Estimated by a model fitted to DFT

According to ML-predicted r2SCAN+rVV10, Fm-3m PtIn2(111) on R-3m KTbS2(0001) (remark: this method failed a lab check: work of separation) has a work of separation of 0.4 J/m².

According to ML-predicted r2SCAN+rVV10, cubic BaMoO3(100) on top of rhombohedral Pt3Te4(0001) has a work of separation of 1 J/m².

At the ML-predicted r2SCAN+rVV10 level, P6/mmm TiB2(10-11) on Fddd TiSi2(010) shows a work of separation of 3 J/m².

At the ML-predicted r2SCAN+rVV10 level, cubic VN(100) on top of monoclinic ScTaO4(110) (remark: this method failed a lab check: work of separation) shows a work of separation of 1.3 J/m².